These calculated values have been blurred a little, so none is exact.

The approximate r2SCAN+rVV10 with HSE06 band edges result for the valence offset (film less substrate) of Li$_{2}$O(111)/ZrS$_{2}$(0001) is about 0.29 eV.
For a system consisting of P-3m1 Tm2O2S(0001) on I4/mcm SrS2(100) (remark: 4f levels left out), the approximate r2SCAN+rVV10 with HSE06 band edges valence offset (film less substrate) is -0.72 eV.
Turning to Pbcn CaNb2O6(010) on F-43m AlP(110), the approximate r2SCAN+rVV10 with HSE06 band edges valence offset (film less substrate) amounts to -3.27 eV.
As for Pb$_{2}$ZrTiO$_{6}$(100) [perovskite (110)]/CuGaSe$_{2}$(110), the valence offset (film less substrate) with approximate r2SCAN+rVV10 with HSE06 band edges comes out at about -2.27 eV.
For reference, the approximate r2SCAN+rVV10 with HSE06 band edges valence offset (film less substrate) for Pbcm CaNb2O4(010) on R-3m LiCoO2(0001) is 2.98 eV.
Note on WSe$_{2}$(0001)/CdCN$_{2}$(01$\bar{1}$2): valence offset (film less substrate) with approximate r2SCAN+rVV10 with HSE06 band edges is 0.8 eV.
We report the approximate r2SCAN+rVV10 with HSE06 band edges valence offset (film less substrate) for CaGa$_{2}$As$_{2}$(10$\bar{1}$4)/AgCl(100) as 2.96 eV.
For reference, the approximate r2SCAN+rVV10 with HSE06 band edges valence offset (film less substrate) for Fm-3m BaF2(110) on P42/mnm TiO2(110) is -1.58 eV.
